Values estimated by a neural network for materials that may not exist

| crystal | space group | case | theory | remark | result |
|---|---|---|---|---|---|
| monoclinic La₈Be₅Cd₂Si₆Ge₂O₃₁ | P2₁, monoclinic | - | ML-hybrid DFT (HSE06) | - | predicted bandgap 3.0 eV |
| monoclinic Fe₅Ge | C2/m, monoclinic | (310) face | ML-DFT (r2SCAN) | - | work function Φ 4.6 eV |
| orthorhombic La₅Ni₂Bi | Pnma, orthorhombic | - | ML-DFT (r2SCAN) | - | intrinsic resistivity at 300 K 287 micro-ohm cm |
| bilayer KB(OH)4 | - | - | ML-r²SCAN+rVV10 | this method failed a lab check | reversible work of separation per unit interface area 0.51 J/m² |
| Ta₂B/Si(111), with Er segregation | - | - | ML-r²SCAN with HSE06 band edges | this method failed a lab check; 4f levels left out | Schottky barrier Φn 0.3 eV |
| triclinic Lu₃Mg₂FeTi₂S₁₂ | P1, triclinic | - | ML-DFT (r2SCAN) | - | bulk modulus 66 GPa |
| Ag(001) on NbN(001) (rock salt structure) | - | - | ML-r²SCAN+rVV10 | this method failed a lab check | interfacial cleavage energy 1.5 J/m² |
| Mg6BaS4 | Cmcm | - | ML-r²SCAN+rVV10 | - | ħω_p 2.4 eV |
| rhombohedral Ti₃MoS₆ | R-3, rhombohedral | - | ML-r²SCAN+rVV10 | - | bulk modulus 86 GPa |
| HfScO | P21/m | (10-1) surface | ML-DFT (r2SCAN) | - | work function Φ 3.3 eV |
| Mg₁₉.₄Ti₁₇.₇Al₃.₂O₅₉.₇ glass | - | - | ML-r²SCAN with HSE06's shift | a learned potential made the glass; this method failed a lab check | predicted Tauc-plot optical bandgap 4.4 eV |
| a-SiO₂/a-HfO₂ interface with Sr–Dy oxide interlayer (cation ratio 75:25) | - | - | ML-DFT (r2SCAN) | a learned potential made the glass; this method failed a lab check; the HfO2 is largely crystalline | threshold voltage shift ΔVth -1.00 V |
| cubic FrCsNaSbI₆ | Fm-3m, cubic | - | ML-r²SCAN+rVV10 | - | hole effective mass mh* 1.4 m0 |
| amorphous Ga16Ge84 | - | - | an ML model of a learned potential | - | density (d) 4.9 g cm⁻³ |
| 1L-MoSSe (S side down)/NbN(100) interface | - | - | ML-r²SCAN+rVV10 | - | Wad (unrelaxed) 1.3 J/m² |
| orthorhombic Np₅SnS₄ | Immm, orthorhombic | (103) face | ML-DFT (r2SCAN) | - | work function Φ 3.1 eV |
| orthorhombic Pd₄PtIn | Cmmm, orthorhombic | - | ML-DFT (r2SCAN) | - | ħω_p 4.9 eV |
| monoclinic CsSc₁₃Ti₆S₃₂ | P2/m, monoclinic | - | ML-r²SCAN+rVV10 | - | shear modulus of elasticity 17 GPa |
| monoclinic lithium scandium tungstate | C2/c, monoclinic | - | ML-hybrid DFT (HSE06) | - | predicted bandgap 5.0 eV |
| monoclinic HfNi₂C₂ | C2/c, monoclinic | (10-1) face | ML-DFT (r2SCAN) | - | surface energy σ 1.8 J/m² |
| cubic In₃AlSb₄ | P-43m, cubic | Ca-on-Sb substitution (Ca_Sb), optimal growth conditions for forming the defect | ML-r²SCAN+rVV10 with HSE06 band edges | further charges may be stable | formation energy for EF in the middle of the band gap 2.4 eV |
| HfNbSb2 | P63/mmc | (10-13) surface | ML-DFT (r2SCAN) | - | work function Φ 4.2 eV |
| orthorhombic Sr₅P₄ | Pnma, orthorhombic | (001) face, from the bulk band edges | ML-hybrid DFT (HSE06) | - | ionisation energy 2.4 eV |
| tetragonal IrSiH₂ | I4/mmm, tetragonal | - | ML-DFT (r2SCAN) | - | shear modulus of elasticity 36 GPa |